ML-r²SCAN predicts that CsHfN3Ti (space group Cmcm, no. 63) has a distance to the next conduction band of 1.00 eV.
ML-r²SCAN gives Cr3Fe10RhSb4 (space group P6_3/mmc, no. 194) a Curie Weiss temperature of 221 K.
ML-r2SCAN+rVV10 gives CuZn(110) on a MoSi2(110) substrate (remark: this method failed a lab check) a work of adhesion (at most twice the metal's surface energy) of 2.96 J/m².
ML-r2SCAN+rVV10 predicts that AsBaCZn (space group I4/mmm, no. 139) has a cohesive energy with spin-orbit coupling of 4.11 eV/atom.